Machine-learning estimates, not calculations

When V3S(110) on a PbBr2(100) substrate is calculated with ML-r2SCAN+rVV10 (remark: this method failed a lab check: work of separation), the work of separation W_sep is 0.79 J/m².

We ran ML-r2SCAN+rVV10 on CaZnF4(101) on a PbTi3O7(001) substrate and found that its work of separation W_sep is 0.88 J/m².

When ZrRu(110) on a KNdTe2(0001) substrate is calculated with ML-r2SCAN+rVV10 (remark: this method failed a lab check: work of separation), the work of separation W_sep is 0.43 J/m².

When Ta2C(0001) on a ZrRu(111) substrate is calculated with ML-r2SCAN+rVV10, the work of separation W_sep is 4.86 J/m².

We ran ML-r2SCAN+rVV10 on YGa2(0001) on a ZnO(0001)A substrate (remark: this method failed a lab check: work of separation) and found that its work of separation W_sep is 4.36 J/m².

We ran ML-r2SCAN+rVV10 on the BeO(11−20)–Zr(0001) interface (remark: this method failed a lab check: a work of adhesion's change between two substrates) and found that its work of separation W_sep is 1.32 J/m².

We ran ML-r2SCAN+rVV10 on NbIr(100) on a PtCoO2(0001) substrate and found that its work of separation W_sep is 6.25 J/m².

When Cu3Al(001) on an Y3Ge4(001) substrate is calculated with ML-r2SCAN+rVV10, the work of separation W_sep is 2.2 J/m².

When ZrRh3(110) on a PtSn2(111) substrate is calculated with ML-r2SCAN+rVV10, the work of separation W_sep is 3.3 J/m².

We ran ML-r2SCAN+rVV10 on Cr2AlC(10-10) on an AlGaAs2(100) [zincblende (110)] substrate (remark: this method failed a lab check: work of separation) and found that its work of separation W_sep is 1.15 J/m².

We ran ML-r2SCAN+rVV10 on RuGa2(010) on a NdOCl(001) substrate and found that its work of separation W_sep is 0.35 J/m².

We ran ML-r2SCAN+rVV10 on Mo(100) on a Ni3Se2(11-20) substrate and found that its work of separation W_sep is 4.41 J/m².